Formula  Symmetry  Theory  Remark  Result
orthorhombic LiTlO₂  Cmcm, no. 63  ML-r2SCAN  -  mean κ_lat at room temperature with no phonon–isotope scattering (r2SCAN phonon BTE) 6.6 W/(m K)
a-Zn₀.₈₉In₀.₁₁O₁.₀₅₅  -  ML-r²SCAN+rVV10  a learned potential made the glass  tensile modulus 91 GPa
rhombohedral Mn₂Cs₃O₈(0001) surface  R3̄m, no. 166  ML-r2SCAN  -  surface energy γ 0.18 J/m2
La2YSnC  P4/mmm  ML-r2SCAN  -  bulk elastic modulus 72 GPa